{"compound": "orthorhombic LaV3O6", "space_group": "Cmcm", "method": "ML-r2SCAN+U", "hole effective mass [m_0]": 5.7}
{"compound": "HfCo6Ge6", "space_group": "P6/mmm", "method": "ML-r2SCAN", "estimated electronic band gap [eV]": 0.00}